Rough figures, taken from calculations and perturbed at random

Compound; Space group; System; Theory; Remark; Result
polar orthorhombic HfO2; Pca21; Zr at a site normally held by Hf paired with Al occupying one Hf site at nearest-neighbour distance; approximate HSE06; "the host may rearrange around Al_Hf–Zr_Hf(+2); the host may rearrange around Al_Hf(+1)"; binding energy (positive if they attract) (Al_Hf(+1) + Zr_Hf(0) + h⁺ → Al_Hf–Zr_Hf(+2)) 0.02 eV
wurtzite GaN; -; substitutional phosphorus on the nitrogen sublattice paired with a vacant nitrogen site; approximate HSE06; -; binding energy when E_F lies at the valence band's top 0.37 eV
4H-SiC; -; B at a C site beside an Al_Si substitution; approximate HSE06; -; binding energy for Al_Si(-1) + B_C(-1) → Al_Si–B_C(-2) -0.97 eV